Q: What does ML-r²SCAN give for a dilute Ni solute in Mn [I41/amd]?
A: The solution energy E_sol (elemental solute reference) is -0.42 eV.

Q: What does ML-r²SCAN give for Ge at infinite dilution in La [P6_3/mmc, No. 194]?
A: The solution energy E_sol (elemental solute reference) is -1.39 eV.

Task: estimate the ML-r²SCAN result for Pt at infinite dilution in Mo.
Answer: solution energy E_sol (elemental solute reference) 0.33 eV

Task: estimate the ML-r²SCAN result for Mn at infinite dilution in body-centered cubic Ni.
Answer: solution energy E_sol (elemental solute reference) -0.52 eV